triclinic Ga6As4S15 (P-1)
functional: ML-HSE06 hybrid DFT
predicted E_gap: 2.8 eV

Ni(111) contact to KNdS2(10-14)
functional: ML-r²SCAN+rVV10 with HSE06 band edges
remark: this method failed a lab check; 4f levels left out
n-type Schottky barrier height: 0.7 eV

amorphous Sn35S65 (at.%)
functional: ML-r²SCAN+rVV10
remark: a learned potential made the glass
E_form: -0.3 eV per atom

amorphous (B2O3)0.527(CaO)0.412(SrO)0.061
functional: ML-r²SCAN with HSE06's shift
remark: a learned potential made the glass; this method failed a lab check
predicted E_Tauc: 6.9 eV

orthorhombic Rb2AuBi (Cmcm), neutral Rb vacancy defect (Vac(Rb)), Rb-rich
functional: ML-r2SCAN meta-GGA
defect formation enthalpy ΔH_f: 1.6 eV

monoclinic Cu4CaSn2S7 (C2)
functional: ML-r²SCAN and PBEsol+U
ε_s: 15

ErAu2/BeTe(110) Schottky contact
functional: ML-r2SCAN meta-GGA
interface energy: 0.1 J/m2

orthorhombic Cu2Al2Te3Se (Pmn21)
functional: ML-r²SCAN+rVV10
m_e*: 0.3 m0

triclinic Sc2Sn2O5 (P-1)
functional: ML-HSE06 hybrid DFT
predicted E_gap: 2.3 eV

hexagonal RbNa2Si17 (P-6)
functional: ML-r2SCAN meta-GGA
plasma energy ħω_p: 3.0 eV

KZn2Cl5 (Cmcm)
functional: ML-r2SCAN meta-GGA
bulk elastic modulus: 16 GPa

Na(110) bonded to wurtzite-structured ZnO(10−10)
functional: ML-r²SCAN+rVV10
remark: this method failed a lab check
interface separation energy: 1.0 J/m2